Output of a DFT surrogate for materials that may not exist

According to ML-r²SCAN with HSE06 band edges, ZrOs on a β-Ga₂O₃(001) substrate (remark: this method failed a lab check) has an n-SBH of -0.11 eV.
At the ML-r²SCAN with HSE06 band edges level, Ni₂In₃ on a GaP(001) substrate (remark: this method failed a lab check) shows an n-SBH of 1.30 eV.
According to ML-DFT (r2SCAN), Cr in an hcp Co matrix (T = 600 K) has a Gibbs free energy of grain boundary segregation of -0.18 eV.
According to ML-r²SCAN+rVV10, tetragonal Ti₅Te₄(100) deposited on tetragonal AgInS₂(101) (remark: this method failed a lab check) has an ideal work of separation of 0.58 J m-2.
According to ML-r²SCAN+rVV10, Rb₂Ag₂CeS₄ [C2/m] has an estimated band gap of 0.62 eV.
According to an ML model of a learned potential, amorphous La₀.₄₁Al₀.₃₁Ta₀.₁₈Si₀.₁Ox has a density of 5.51 g/cm^3.
At the ML-DFT (r2SCAN) level, a neutral C vacancy in MgRuC4 [P2/c] (C-rich) shows an E_f of 1.21 eV.
According to ML-HSE06 + spin-orbit coupling, the junction between AlGaP (Al content 25%) and AlGaP (Al content 6.25%) on In₀.₃₁₂₅Ga₀.₆₈₇₅As(001) (remark: this method failed a lab check) has an E_c(second layer) - E_c(first layer) of 0.00 eV.